Estimates, from a fitted model

Columns: ML-estimated band gap energy [eV]; ML-estimated point of fusion [K]
K0.8Rb0.2PPbO4 | 4.32 1131
BaCdSe2 | 2.29 1383
Mg3.4551Zn0.0349Y0.01Sb2 | 0.82 1216
ZnIn2Se1.64Te2.36 (space group I-42m) | 1.49 1190
Eu2As2Br2O7 | 2.82 1243
HfTeS | 0.69 1693
Ga4Ag0.1Cu1.9Te7 | 1.09 1065
Tb6Mg6Ga2Ru3O24 | 1.54 1797